At the ML-r2SCAN with HSE06 band edges level, v_Sc in HgInSc2Se4 (I-4) (growth conditions giving the lowest defect formation energy) (remark: further charges may be stable) shows a defect formation energy at mid-gap of 0.4 eV. According to ML-r2SCAN+rVV10 with HSE06 band edges, a dysprosium-on-silver substitution in AgIn$_{5}$Se$_{8}$ (P-42m) (at the allowed chemical potentials that minimize its formation energy) (remark: further charges may be stable) has a defect formation energy at mid-gap of 0.9 eV. According to ML-r2SCAN+rVV10 with HSE06 band edges, Al_S in AlLi2BS4 (I-4) (growth conditions giving the lowest defect formation energy) (remark: further charges may be stable) has a defect formation energy at mid-gap of 4.7 eV. At the ML-r2SCAN+rVV10 with HSE06 band edges level, Ga on Te's site in Tl6GaAgTe5Se12 (P21/c) (in the growth that favours it most) (remark: further charges may be stable) shows a defect formation energy at mid-gap of 0.7 eV. At the ML-r2SCAN+rVV10 with HSE06 band edges level, S on Se's site in Te2Se (P63mc) (in the growth that favours it most) (remark: further charges may be stable) shows a defect formation energy at mid-gap of 0.1 eV. According to ML-r2SCAN with HSE06 band edges, Cl_O in barium tungstate-II (growth conditions giving the lowest defect formation energy) (remark: further charges may be stable) has a defect formation energy at mid-gap of 0.6 eV. According to ML-r2SCAN with HSE06 band edges, Sb_Te in BiSbTe2Se (R3m) (growth conditions giving the lowest defect formation energy) (remark: further charges may be stable) has a defect formation energy at mid-gap of 0.2 eV. According to ML-r2SCAN with HSE06 band edges, Mn_Ge in CdGeAsP (Cc) (growth conditions giving the lowest defect formation energy) (remark: further charges may be stable) has a defect formation energy at mid-gap of 1.1 eV. At the ML-r2SCAN with HSE06 band edges level, N_Hf in Hf6CsO11N (C2/c) (growth conditions giving the lowest defect formation energy) (remark: further charges may be stable) shows a defect formation energy at mid-gap of 5.6 eV. According to an ML model of the study of a defect (r2SCAN+rVV10, against HSE06's band edges), H_i in SnAg2Te2Se (Cmc21) (remark: further charges may be stable) has an E_f(defect) at EF = (EV + EC)/2 for the most favorable chemical potentials of 1.3 eV. At the ML-r2SCAN with HSE06 band edges level, interstitial H in Sc3Ti3AlO12 (C2/c) (in the growth that favours it most) (remark: further charges may be stable) shows a defect formation energy at mid-gap of 0.1 eV. At the ML-r2SCAN with HSE06 band edges level, interstitial O in TaBO4 (I41/a) (in the growth that favours it most) (remark: further charges may be stable) shows a defect formation energy at mid-gap of 4.7 eV. At the ML model of the study of a defect (r2SCAN, against HSE06's band edges) level, Sc_Si in ZnCu2SiTe2Se2 (C2) (remark: further charges may be stable) shows an E_f(defect) at EF = (EV + EC)/2 for the most favorable chemical potentials of 1.2 eV. At the ML-r2SCAN with HSE06 band edges level, Y_Pt in RuPtO4 (C2/c) (growth conditions giving the lowest defect formation energy) (remark: further charges may be stable) shows a defect formation energy at mid-gap of 1.9 eV. At the ML-r2SCAN with HSE06 band edges level, O_P in Na2CsP11 (R32) (growth conditions giving the lowest defect formation energy) (remark: further charges may be stable) shows a defect formation energy at mid-gap of 2.2 eV. At the ML-r2SCAN with HSE06 band edges level, Li_Zn in AlZn2CuS4 (I-42m) (growth conditions giving the lowest defect formation energy) (remark: further charges may be stable) shows a defect formation energy at mid-gap of -0.3 eV. According to ML-r2SCAN with HSE06 band edges, C_P in zinc tin phosphide (I-42d) (growth conditions giving the lowest defect formation energy) (remark: further charges may be stable) has a defect formation energy at mid-gap of 2.3 eV. At the ML-r2SCAN with HSE06 band edges level, C_P in RaLi4P2 (C2/m) (growth conditions giving the lowest defect formation energy) (remark: further charges may be stable) shows a defect formation energy at mid-gap of 2.7 eV. At the ML-r2SCAN with HSE06 band edges level, Al_Si in SiSe2O6 (P21/c) (growth conditions giving the lowest defect formation energy) (remark: further charges may be stable) shows a defect formation energy at mid-gap of -0.5 eV. At the ML-r2SCAN with HSE06 band edges level, v_Al in Co2Al14Er8Y7PrO48 (Pmc21) (growth conditions giving the lowest defect formation energy) (remark: further charges may be stable) shows a defect formation energy at mid-gap of 2.8 eV. At the ML-r2SCAN with HSE06 band edges level, Li_Zn in zinc(II) oxide (P63mc) (growth conditions giving the lowest defect formation energy) (remark: further charges may be stable) shows a defect formation energy at mid-gap of 0.8 eV. According to ML-r2SCAN with HSE06 band edges, V on Y's site in SrY2O4 (Pnma) (in the growth that favours it most) (remark: further charges may be stable) has a defect formation energy at mid-gap of 0.9 eV. According to an ML model of the study of a defect (r2SCAN, against HSE06's band edges), Bi_Ge in chalcopyrite magnesium germanium arsenide (remark: further charges may be stable) has an E_f(defect) at EF = (EV + EC)/2 for the most favorable chemical potentials of 1.4 eV. At the ML-r2SCAN with HSE06 band edges level, Mg_Cu in CuGeAsS (R3m) (growth conditions giving the lowest defect formation energy) (remark: further charges may be stable) shows a defect formation energy at mid-gap of 0.8 eV.